Estimates for ideal, clean interfaces

## film of MoS2(0001) [P63/mmc] on Ca2AsI(0001) [R-3m]
ML-predicted r2SCAN+rVV10 results
W_sep: 0.18 J/m²

## film of PaIr3(100) [Pm-3m] on GeF2(011) [P212121]
ML-predicted r2SCAN+rVV10 results
remark: this method failed a lab check: work of separation
W_sep: 2.24 J/m²

## Im-3m V(100) on Pa-3 PdAs2(110)
ML-predicted r2SCAN+rVV10 results
W_sep: 3.62 J/m²

## film of WSi2(001) [I4/mmm] on GaSb(100) [F-43m]
ML-predicted r2SCAN+rVV10 results
remark: this method failed a lab check: work of separation
W_sep: 1.76 J/m²

## film of V3Ge(100) [Pm-3n] on MoO2(100) [P42/mnm]
ML-predicted r2SCAN+rVV10 results
W_sep: 3.19 J/m²

## P21/c As2Se3(010) on P42/mnm FeGa3(001)
ML-predicted r2SCAN+rVV10 results
W_sep: 0.98 J/m²

## film of LaNi2(111) [Fd-3m] on Ca2PI(0001) [R-3m]
ML-predicted r2SCAN+rVV10 results
remark: this method failed a lab check: work of separation
W_sep: 0.55 J/m²

## film of RuAl(100) [Pm-3m] on NdSe(100) [Fm-3m]
ML-predicted r2SCAN+rVV10 results
W_sep: 3.46 J/m²

## film of KErTe2(10-14) [R-3m] on RbCaF3(110) [Pm-3m]
ML-predicted r2SCAN+rVV10 results
W_sep: 0.7 J/m²

## film of Cr(110) on SnO(001)
ML-predicted r2SCAN+rVV10 results
remark: this method failed a lab check: a work of adhesion's change between two substrates
W_sep: 1.62 J/m²

## film of ThIr5(0001) [P6/mmm] on Ta3AlC2(0001) [P63/mmc]
ML-predicted r2SCAN+rVV10 results
W_sep: 6.65 J/m²

## film of Zr3O(0001) [R-3c] on Rh2P(111) [Fm-3m]
ML-predicted r2SCAN+rVV10 results
W_sep: 4.12 J/m²

## P63/mmc Ti2AlC(0001) on Fd-3m LaPt2(111)
ML-predicted r2SCAN+rVV10 results
W_sep: 3.31 J/m²

## film of Pd2Si(10-10) [P-62m] on SiC(111)B [F-43m]
ML-predicted r2SCAN+rVV10 results
remark: this method failed a lab check: work of separation
W_sep: 3.55 J/m²

## film of ThNi2(0001) [P6/mmm] on Fe3Al2Si4(010) [Cmcm]
ML-predicted r2SCAN+rVV10 results
W_sep: 4.61 J/m²

## film of AuZn(100) [Pm-3m] on HfGe2(021) [Cmcm]
ML-predicted r2SCAN+rVV10 results
W_sep: 2.03 J/m²